Rough figures, taken from calculations and perturbed at random

| crystal | symmetry | case | theory | remark | result |
|---|---|---|---|---|---|
| HfO2 | Pca21 | Si on Hf's site next to Ta on Hf's site | approximate hybrid DFT (HSE06) | some electrons of Si_Hf–Ta_Hf(-6) may be the host's own; Si_Hf–Ta_Hf(-6) may not be converged; the host may rearrange around Si_Hf–Ta_Hf(-6); some electrons of Ta_Hf(-4) may be the host's own | binding energy E_b (positive means attraction) for (Si_Hf-Ta_Hf)^6- from Si_Hf^2- + Ta_Hf^4- -0.54 eV |
| AlN (aluminum nitride) | P63mc | C_i migration, wurtzite, charge state -2 | approximate DFT (r2SCAN) | In r2SCAN a form with the displaced host atom further from the guest, or the host further rearranged, lies up to 0.1 eV below the lowest compact form | energy barrier for three-dimensional migration 1.52 eV |
| periclase (magnesium oxide) | - | O-site N paired with Mg-site B | approximate hybrid DFT (HSE06) | - | (0/2-) CTL above the VBM 6.34 eV |
| cubic indium oxide | - | H interstitial paired with O-site N | approximate hybrid DFT (HSE06) | - | binding energy E_b (positive means attraction) for neutral pair from neutral constituents 1.74 eV |
| ordered Hf0.5Zr0.5O2 | Pc | Zr vacancy paired with Hf-site W, an ordered alloy | approximate hybrid DFT (HSE06) | v_Zr can rearrange into a lower defect; a level of W_Hf–v_Zr may be missing | binding energy E_b (positive means attraction) for (W_Hf-V_Zr)^2- from W_Hf^2+ + V_Zr^4- 1.79 eV |
| theta-Al2O3 | C2/m | Mg on Al's site next to N on O's site | approximate hybrid DFT (HSE06) | - | binding energy E_b (positive means attraction) for Fermi energy at the conduction band edge -1.14 eV |
| zinc-blende ZnS | F-43m | zinc divacancy | approximate hybrid DFT (HSE06) | v_Zn–v_Zn(+1) can rearrange into a lower defect; the host may rearrange around v_Zn–v_Zn(+1); v_Zn–v_Zn(0) can rearrange into a lower defect; v_Zn–v_Zn can rearrange into a lower defect | donor ionization energy (+/0) 3 eV |
| 4H-silicon carbide | P63mc | Si-site Sc paired with C-site B | approximate hybrid DFT (HSE06) | B_C–Sc_Si can rearrange into a lower defect | binding energy E_b (positive means attraction) for (B_C-Sc_Si)^0 from B_C^0 + Sc_Si^0 1.68 eV |
| C-type yttrium oxide | - | O vacancy paired with Y-site Si | approximate hybrid DFT (HSE06) | - | binding energy E_b (positive means attraction) for (Si_Y-V_O)^- from Si_Y^- + V_O^0 0.8 eV |
| diamond cubic Si | Fd-3m | Ga on Si's site next to In on Si's site | approximate hybrid DFT (HSE06) | - | (-/2-) CTL above the VBM 1.19 eV |
| rutile tin dioxide | - | Sn vacancy paired with Sn-site Sb | approximate hybrid DFT (HSE06) | the host may rearrange around Sb_Sn–v_Sn(0); Sb_Sn–v_Sn can rearrange into a lower defect | (0/2-) CTL below the CBM 0.72 eV |
| CdTe (cadmium telluride) | F-43m | vacancy-assisted diffusion of substitutional Be on Cd sites, zinc-blende, charge state -2 | approximate DFT (r2SCAN) | The lowest form's or the saddle's largest moves, in the smaller cell and then in HSE06, add up to over 0.8 Å, so HSE06's value is less sure | energy barrier for three-dimensional migration 1.62 eV |